Estimates, from a fitted model

# ML-estimated thermal conductivity k [W/m·K]; ML-estimated compression modulus [GPa]; ML-estimated volume per atom [Å³]; ML-estimated melting point T_m [K]
ZrAs0.35Sb1.05Se0.5 is 5.4 95 22.5 1700
Mg8SiGe3 is 3.9 54 21.6 1300
BiAl3Cl12 is 0.71 11.9 29.0 450
Ta0.99Mn0.01Br4 is 1.0 15.8 29.5 680
Ba0.8Ca0.2F2 is 2.6 61 17.96 1500
Ag2PdSe2I2Cl6 is 0.44 17.2 27.2 480
Sr7Ir6O19 is 2.6 174 12.64 1800
ScCuSi2 is 27 112 15.42 1400
Mn2FeCuO8 is 4.0 121 11.27 1200
Tl7Cu36S22 is 0.63 58 17.25 1000
Ca2.88Fe0.09Mn0.03Al1.6Ga0.4Si3O12 is 5.3 167 10.55 1900
NaEuPtO3 is 3.8 111 13.51 1600
calcium fluoroberyllate (CaBeF4) is 4.4 63 12.04 1100
KY0.4Yb0.6F4 is 2.1 55 15.23 1300
Rb6Te4Zn is 0.72 15.3 42.6 1000
Y0.03Pr0.97 is 9 29.8 34.5 1200
Al2CdSe3S is 1.7 43.4 24.7 1400
TbAgW2O8 is 1.8 120 13.02 1400
copper(II) tantalate (CuTa2O6) is 4.9 197 11.36 2000
KZnBr3 is 0.58 14.3 31.0 620
SnNiSb is 32 100 20.0 1000
Na2ZnSnS4 is 1.9 30.1 24.4 1100
ZnSnP1.1As0.9 (space group I-42d) is 3.9 67 23.6 1100
Eu5Al2As6 is 1.6 52 26.8 1600
CrCoH2SO7 is 2.5 66 10.21 960
NiCo2 is 130 191 10.99 1700
KLi2CuO2 is 1.6 42.5 14.06 1000
Ce3FeGaTe7 is 0.77 42.5 30.1 1400
Cd2As2Se5 (space group P21) is 0.77 31.3 25.3 830
NbCu3Se0.15S3.85 is 3.6 43.4 20.4 1400
K3Zr2P5S18 is 1.1 17.9 25.1 980
Ge0.97Pb0.03 is 10 71 23.2 920